Crystal  Symmetry  Functional  Result
BaMgSiS4  P21/m  ML-r2SCAN+rVV10  mass density 3.24 g/cc
TiCuZnSn  Pmmm  ML-DFT (r2SCAN)  visible light transmittance of a 10 nm film 26.1 %
Hf3C2  P4/mbm  ML-DFT (r2SCAN)  vibrational free energy F_vib at T = 600 K -83 meV/atom
Rb3Y(PO4)2  P-3m1  ML-DFT (r2SCAN)  hole DOS mass m_dh 13.5 m0
NaAuH3  P-1  ML-r2SCAN+rVV10  atomisation energy per atom including spin-orbit effects 2.58 eV atom⁻¹
CuKHAsO3  C2  ML-r2SCAN+rVV10  total magnetic moment per atom 0.000 μB per atom
YGaTe3  Cmc21  ML-DFT (r2SCAN)  energy separation between the two lowest conduction bands 0.21 eV
RaCrO4  C2/m  ML-r2SCAN shifted to the HSE06 gap  threshold energy for direct absorption of 1 per micrometer 4.22 eV
Y2Cu3Ga  Fmmm  ML-DFT (r2SCAN)  minimum principal-axis bare plasma energy ħω_p,min 3.90 eV
HfPu4O10  I4/m  ML-DFT (r2SCAN)  spacing between the uppermost valence band and the next one of like spin 0.017 eV
La8Pd5Te  I-4  ML-r2SCAN+rVV10  total magnetic moment per atom 0.008 μB per atom
SrSc12B6  R-3m  ML-DFT (r2SCAN)  speed of longitudinal sound waves 6.38 km/s